Estimated by a model fitted to DFT

## α-Al2O3, Cu replacing an Al atom next to Ge substituting for Al
ML-estimated HSE06 results
binding energy for Cu_Al(-2) + Ge_Al(-1) → Cu_Al–Ge_Al(-3): -0.5 eV

## polar orthorhombic HfO2, Se_O-Na_i pair
ML-predicted HSE06 results
binding energy for all-neutral constituents: 0.29 eV

## wurtzite GaN, Ag atom occupying a Ga site paired with As on the N site
surrogate HSE06 results
remark: shallow levels aren't counted
thermodynamic charge transition level (-1/-2) from the valence band: 2.2 eV

## 4H-SiC, Cl_C-S_C complex
ML-predicted HSE06 results
binding energy (positive if they attract) (Cl_C(+3) + S_C(+2) → Cl_C–S_C(+5)): -2.42 eV